Estimated by a model fitted to DFT

## α-Al2O3, As on Al's site next to La on Al's site
ML-HSE06 results
remark: shallow levels aren't counted
location of ε(+2/0) above the valence band edge: 3.89 eV

## monoclinic HfO2, Se_O substitution beside carbon at a hafnium site
ML-HSE06 results
remark: shallow levels aren't counted
position of the 0/-2 level above the VBM: 4.32 eV

## 4H-SiC, one O atom in place of a host C atom directly beside Lu at a site normally held by C
estimated HSE06 results
remark: shallow levels aren't counted
transition level above valence band (+2/+1): 1.23 eV